Machine-learning estimates, not calculations

With estimated HSE06, we obtain for interstitial Co next to interstitial K in monoclinic ZrO2 (P21/c) (remark: shallow levels aren't counted) an E(0/+) - E_VBM of 4.55 eV.
With surrogate HSE06, we obtain for the arsenic–nitrogen complex (As_{Si}–N_{Ge}) in zinc-blende Si0.5Ge0.5 (ordered alloy) a binding energy of the complex for As_{Si}⁺ + N_{Ge}⁻ ⇌ (As_{Si}-N_{Ge})⁰ (isolated defects minus complex) of 1.26 eV.
With ML-estimated HSE06, we obtain for the aluminum–cobalt complex (Al_{Hf}–Co_{i}) in monoclinic HfO2 (remark: shallow levels aren't counted) an E(0/+) - E_VBM of 3.22 eV.
With ML-HSE06, we obtain for the tin–lithium complex (Sn_{Al}–Li_{i}) in AlN (remark: shallow levels aren't counted) an E(−/0) - E_VBM of 5.42 eV.
Calculations on the vacancy–nickel complex (Vac_{Y}–Ni_{i}) in cubic Y2O3 (#206) with surrogate HSE06 (remark: shallow levels aren't counted) yield an E(3−/2−) - E_VBM of 4.38 eV.
Calculations on Vac_{N}-mediated C_{N} diffusion in β-Si3N4 (neutral) with ML-r2SCAN yield a migration barrier of 5.07 eV.
Calculations on the hafnium–nitrogen complex (Hf_{Mg}–N_{O}) in MgO with ML-estimated HSE06 (remark: shallow levels aren't counted) yield an E(+/2+) - E_VBM of 0.81 eV.
Calculations on the silicon–beryllium complex (Si_{Al}–Be_{i}) in alpha-Al2O3 (#167) with ML-HSE06 (remark: shallow levels aren't counted) yield an E_CBM - E(3−/−) of 0.38 eV.
Calculations on Pd migration by the interstitial mechanism in In2O3 (Ia-3) (bixbyite, charge +3) with ML-r2SCAN yield a migration barrier of 1.33 eV.
Calculations on B migration by the interstitial mechanism in LiTaO3 (R3c) (rhombohedral, charge -1) with estimated r2SCAN yield a migration barrier of 1.35 eV.
Calculations on sodium interstitial migration in GaP (+1 charge state) with ML-predicted HSE06 yield a migration barrier of 1.04 eV.
Calculations on the rhenium–hydrogen complex (Re_{Si}–H_{i}) in alpha-quartz SiO2 (#154) with ML-predicted HSE06 yield a binding energy of the complex for Re_{Si}⁻ + H_{i}⁻ ⇌ (Re_{Si}-H_{i})²⁻ (isolated defects minus complex) of 0.06 eV.
Calculations on the lithium–vacancy complex (Li_{Zr}–Vac_{Hf}) in ordered Hf0.5Zr0.5O2 (#7) (ordered alloy) with ML-estimated HSE06 (remark: shallow levels aren't counted) yield an E(−/0) - E_VBM of 1.1 eV.
With ML-r2SCAN, we obtain for bromine interstitial migration in rhombohedral YOF (-1 charge state) a migration barrier of 1.24 eV.
Calculations on the aluminum–strontium complex (Al_{In}–Sr_{Zn}) in ZnGaInO4 (#10) (ordered alloy) with surrogate HSE06 yield a binding energy of the complex for Al_{In}⁰ + Sr_{Zn}⁰ ⇌ (Al_{In}-Sr_{Zn})⁰ (isolated defects minus complex) of 0.23 eV.
With ML-estimated HSE06, we obtain for B on Ga's site next to Si on N's site in wurtzite GaN (P63mc) a binding energy of the complex for B_{Ga}⁰ + Si_{N}³⁺ ⇌ (B_{Ga}-Si_{N})³⁺ (isolated defects minus complex) of 2.49 eV.